Machine-learning estimates, not calculations

ML-r2SCAN+rVV10 run on Fm-3m CaSe(100) on P4/nmm SnO(001) finished: work of separation = 0.29 J/m²
ML-r2SCAN+rVV10 run on Pm-3m HoMg(100) on P-1 HfZrO4(001) [baddeleyite (001)] (remark: this method failed a lab check: work of separation) finished: work of separation = 2.96 J/m²
ML-r2SCAN+rVV10 run on SrPd5 (0001)/actinium (111) stack finished: work of separation = 3.96 J/m²
ML-r2SCAN+rVV10 run on titanium monoboride (101)/lithium (110) stack finished: work of separation = 2.59 J/m²
ML-r2SCAN+rVV10 run on chromium tetraboride (001)/TiIr3 (110) stack finished: work of separation = 4.59 J/m²
ML-r2SCAN+rVV10 run on palladium diantimonide (110)/hafnium triselenide (001) stack (remark: this method failed a lab check: work of separation) finished: work of separation = 0.73 J/m²
ML-r2SCAN+rVV10 run on potassium tantalate (110) with a cadmium (0001) overlayer (remark: this method failed a lab check: a work of adhesion's change between two substrates) finished: work of separation = 0.54 J/m²
ML-r2SCAN+rVV10 run on Pt6Si5 (001)/NdMg2 (110) stack finished: work of separation = 3.29 J/m²
ML-r2SCAN+rVV10 run on SrHg (100)/Gd2BiO2 (001) stack finished: work of separation = 2.56 J/m²
ML-r2SCAN+rVV10 run on tantalum hemicarbide (0001)/ZrRh3 (111) stack finished: work of separation = 5.46 J/m²
ML-r2SCAN+rVV10 run on Fm-3m LaS(100) on Cmcm TaB(010) finished: work of separation = 2.26 J/m²
ML-r2SCAN+rVV10 run on P6/mmm YB2(10-10) on I4/mcm Ta2Si(112) finished: work of separation = 5.63 J/m²
ML-r2SCAN+rVV10 run on erbium (10-11)/Na2HgO2 (001) stack (remark: this method failed a lab check: work of separation) finished: work of separation = 2.86 J/m²
ML-r2SCAN+rVV10 run on Pm-3m RuAl(110) on R-3 In6WO12(12-3-1) (remark: this method failed a lab check: work of separation) finished: work of separation = 2.46 J/m²
ML-r2SCAN+rVV10 run on lithium gallate (100) with a scandium (0001) overlayer (remark: this method failed a lab check: a work of adhesion's change between two substrates) finished: work of separation = 2.96 J/m²
ML-r2SCAN+rVV10 run on PdCoO2 (01-12)/vanadium monoboride (001) stack finished: work of separation = 3.42 J/m²
ML-r2SCAN+rVV10 run on potassium phosphide (10-10)/silver cobalt oxide (0001) stack finished: work of separation = 2.17 J/m²
ML-r2SCAN+rVV10 run on β-Co (111)/tin (110) stack finished: work of separation = 2.52 J/m²
ML-r2SCAN+rVV10 run on MgPd (110)/copper scandium oxide (10-10) stack (remark: this method failed a lab check: work of separation) finished: work of separation = 1.29 J/m²
ML-r2SCAN+rVV10 run on chrome carbide (001)/BaMoO3 (110) stack finished: work of separation = 2.5 J/m²
ML-r2SCAN+rVV10 run on Ti3InN (111)/zinc gallate (111) stack (remark: this method failed a lab check: work of separation) finished: work of separation = 3.35 J/m²
ML-r2SCAN+rVV10 run on titanium silicon carbide (0001)/TbHg (100) stack finished: work of separation = 3.41 J/m²
ML-r2SCAN+rVV10 run on nickel monoaluminide (110)/tantalum hemicarbide (10-10) stack finished: work of separation = 4.32 J/m²
ML-r2SCAN+rVV10 run on niobium monoboride (001)/indium (110) stack finished: work of separation = 2.3 J/m²